Surrogate-model predictions for materials that may not exist (not calculations)

With ML-r²SCAN, we obtain for B₄Os₄U (I4₁/acd) a bulk modulus of 307 GPa.
With ML-r²SCAN, we obtain for AuPdPt₂Sc₄ (R3̄m) an ωp of 5.6 eV.